Estimates from a network trained on simulations (not calculations).

| compound | symmetry | theory | result |
|---|---|---|---|
| Ni4CaO5 | Immm | ML-r2SCAN+U | Debye temperature from the mean lattice vibrational frequency 610 K |
| Cu6PtPd | P4/mmm | ML-r2SCAN meta-GGA | C_abs/V of a small sphere in water (400–700 nm) 20 μm²/μm³ |
| H3Y2Br9 | R-3c | ML-r2SCAN and r2SCAN+rVV10 | optical anisotropy Δn 0.08 |
| SnPd2BaAs | I-4 | ML-r2SCAN meta-GGA | ε″ (interband, 1 eV) 25 |
| Fe7Ge14WSeF44 | P2_1 | ML-r2SCAN+U | m*_h,∥c 20 mₑ |
| FeRh9Ge2 | P4/mmm | ML-r2SCAN meta-GGA | energy by which FM order is favored over the best competing order -6 meV per magnetic atom |
| Ga2CuTa | Ima2 | ML-r2SCAN meta-GGA | Poisson's coefficient ν 0.28 |
| Rb2CoBr4 | P2/m | ML-r2SCAN+U | spacing between the uppermost valence band and the next one of like spin 0.01 eV |